Machine-learning estimates, not calculations

Calculations on the La2TiO5(100)/BiOCl(001) interface with estimated r2SCAN+rVV10 yield a W_sep of 0.77 J/m^2. With estimated r2SCAN+rVV10, we obtain for P63/mmc Tc(0001) on P6/mmm ThIr5(0001) a W_sep of 5.7 J/m^2. With estimated r2SCAN+rVV10, we obtain for the Ni2Si(101)/Mo2B(101) interface a W_sep of 4.77 J/m^2. With estimated r2SCAN+rVV10, we obtain for the ZnV2O6(201)/BaZnOS(010) interface a W_sep of 0.66 J/m^2. Calculations on the MoB(001)/BP(100) interface with estimated r2SCAN+rVV10 (remark: this method failed a lab check: work of separation) yield a W_sep of 4.45 J/m^2. With estimated r2SCAN+rVV10, we obtain for the Cr(110)/ThN(100) interface a W_sep of 2.18 J/m^2. With estimated r2SCAN+rVV10, we obtain for the Te(10-10)/Sr2NI(10-14) interface a W_sep of 0.59 J/m^2. Calculations on the TiTc(111)/Pt(111) interface with estimated r2SCAN+rVV10 yield a W_sep of 5.24 J/m^2. With estimated r2SCAN+rVV10, we obtain for the Co-terminated CoSi(111)–CuPd(110) interface (remark: this method has passed no lab check, and failed one on pairs that react) a W_sep of 3.4 J/m^2. With estimated r2SCAN+rVV10, we obtain for the Cu(110)/AgCd2GaS4(100) interface (remark: this method failed a lab check: work of separation) a W_sep of 1.6 J/m^2. With estimated r2SCAN+rVV10, we obtain for Fm-3m KBr(100) on Pnma SrIn2O4(001) a W_sep of 0.59 J/m^2. Calculations on I41/a BaMoO4(101) on Pnnm CaCl2(010) with estimated r2SCAN+rVV10 yield a W_sep of 0.28 J/m^2.